Estimates from a network trained on simulations for known or invented materials (not simulated directly):

[ML-HSE06 + spin-orbit coupling] GaAs0.3125Sb0.6875/In0.75Ga0.25As0.8125P0.1875 on InP(001) (remark: this method failed a lab check): valence band lineup (GaAs₀.₃₁₂₅Sb₀.₆₈₇₅ measured from In₀.₇₅Ga₀.₂₅As₀.₈₁₂₅P₀.₁₈₇₅) = 0.59 eV
[ML-HSE06 + spin-orbit coupling] Al0.75Ga0.25N/In0.1875Ga0.8125N on AlN(0001) (remark: this method failed a lab check): valence band lineup (Al₀.₇₅Ga₀.₂₅N measured from In₀.₁₈₇₅Ga₀.₈₁₂₅N) = -0.98 eV
[ML-HSE06 + spin-orbit coupling] Ga₀.₃₁₂₅Al₀.₆₈₇₅N/Ga₀.₇₅In₀.₂₅N heterostructure, (0001) orientation, at the in-plane lattice constant of Al₀.₄₃₇₅Ga₀.₅₆₂₅N (remark: this method failed a lab check): valence band lineup (Al₀.₆₈₇₅Ga₀.₃₁₂₅N measured from In₀.₂₅Ga₀.₇₅N) = -0.81 eV
[ML-HSE06 + spin-orbit coupling] Ge0.875Sn0.125/In0.4375Al0.5625Sb on CdSe(001) (remark: this method failed a lab check): valence band lineup (Ge₀.₈₇₅Sn₀.₁₂₅ measured from In₀.₄₃₇₅Al₀.₅₆₂₅Sb) = 0.25 eV